Rough figures, taken from calculations and perturbed at random

1. monoclinic HfO2, nearest-neighbor pair of a Ta_Hf substitution and a C_O substitution: approximate HSE06 (remark: C_O–Ta_Hf(+7) may not be converged; the host may rearrange around C_O(+6); C_O(+6) may not be converged) energy released by the reaction C_O(+6) + Ta_Hf(+1) → C_O–Ta_Hf(+7) -1.78 eV